Output of a DFT surrogate for possibly hypothetical materials (not calculations)

Q: What does ML-hybrid DFT (HSE06) give for SnAs₂O₅ in C2/c?
A: The volume per atom is 15 Å³ per atom.

Task: estimate the ML-DFT (r2SCAN) result for BaMnOS in Cmc2₁.
Answer: volume per atom 22 Å³ per atom